Output of a DFT surrogate for real and hypothetical materials.

Calculations on the Ru2Nb3Ta8(011) surface (P-1) with ML-DFT-r2SCAN yield an electron work function of 3.90 eV.
With ML-DFT-HSE06, we obtain for substitutional Cl on the O site in barium tetragermanate-type BaSi4O9 (P321) (remark: further charges may be stable) a transition level ε(0/1+) measured from the VBM of 5.31 eV.
With ML-r²SCAN and r²SCAN+rVV10, we obtain for Tm7Li7GeSe14S (R-3m) an electronic dielectric constant of 6.72.
Calculations on Ga2Hf5C3 (R-3m) with ML-DFT-r2SCAN yield an electrical resistivity at 300 K of 21.1 micro-ohm cm.
With ML-r²SCAN+rVV10, we obtain for Sn13Se10O3 (R3) a bulk modulus B0 of 23.1 GPa.
With ML-DFT-r2SCAN, we obtain for TiMn in contact with amorphous HfSiO4, with 7 O/nm² at the interface (remark: a learned potential made the glass; this method failed a lab check) an effective work function (EWF) of 4.29 eV.
Calculations on CuZn(110) on C(0001) (graphite structure) with ML-r²SCAN+rVV10 (remark: this method failed a lab check) yield a work of separation of 0.38 J/m².
Calculations on Cu with Sn in solid solution (700 K) with ML-DFT-r2SCAN yield a Gibbs free energy of grain boundary segregation of -0.61 eV.
Calculations on CoSiBi3P2O13 (P-1) with ML-DFT-HSE06 yield an electronic dielectric constant of 4.14.
Calculations on Tb5Li3Te8 (R-3m) with ML-r²SCAN+rVV10 (remark: 4f levels left out) yield a predicted energy band gap of 0.00 eV.
With ML-DFT-r2SCAN, we obtain for Ra2ZrOSe3 (C2/m) a predicted energy band gap of 1.70 eV.
Calculations on monolayer ZrS3/Au (110) with ML-r²SCAN+rVV10 with HSE06 band edges (remark: this method failed a lab check) yield an electron Schottky barrier of 0.11 eV.